Rough figures, taken from calculations and perturbed at random

| Crystal | Space group | Case | Functional | Result |
|---|---|---|---|---|
| ZrSiO4 | I41/amd | La on Zr's site next to P on Si's site | approximate HSE06 | (0/−2) defect level below the bottom of the conduction band 0.6 eV |
| α-quartz GeO₂ | P3₁21, No. 152 | Clᵢ migration, 1- charge state | approximate r2SCAN | migration energy barrier along the [0 0 1] direction 0.21 eV |